Learned estimates of DFT results for materials that may not exist (not first-principles results)

* rhombohedral LiScTe2 in R-3m: ML-DFT-HSE06 estimated bandgap energy 1.14 eV
* monoclinic TiMo(PO4)3 in Cc: ML-DFT-HSE06 estimated bandgap energy 1.74 eV
* NiAl6SnO12 in R3c: ML-DFT-HSE06 estimated bandgap energy 4.80 eV
* cubic Ba2ZrSnO6 in Fm-3m: ML-DFT-HSE06 estimated bandgap energy 5.78 eV
* tetragonal YAgS2 in P-421m: ML-DFT-HSE06 estimated bandgap energy 2.21 eV
* monoclinic KHSO5·H2O in C2/c: ML-DFT-HSE06 estimated bandgap energy 7.54 eV
* Tl5AtCl4 in C2/m: ML-DFT-HSE06 estimated bandgap energy 2.44 eV
* orthorhombic TiSO3 in Pnma: ML-DFT-HSE06 estimated bandgap energy 2.07 eV
* monoclinic Tl3BiBr6 in P21/c: ML-G0W0 with spin-orbit coupling estimated bandgap energy 3.24 eV
* monoclinic Cs3Ag3Bi2 in C2/m: ML-HSEsol estimated bandgap energy 1.53 eV
* orthorhombic SrMn3O7F2 in Cmmm: ML-DFT-HSE06 estimated bandgap energy 0.00 eV
* trigonal Na3EuMg4F14 in P321: ML-DFT-HSE06 estimated bandgap energy 4.75 eV